Q: What does ML-r2SCAN+U and PBEsol+U give for Ni1 O4 U1 in No. 74?
A: The ε$_{inf}$ is 6.20.

Task: estimate the ML-r2SCAN with HSE06 band edges result for a Li$_{Zn}$ center in Cd2 O3 Zn1 in No. 44 (defect formation energy minimized over growth conditions) (remark: further charges may be stable).
Answer: defect formation energy E^f for a mid-gap Fermi level 1.45 eV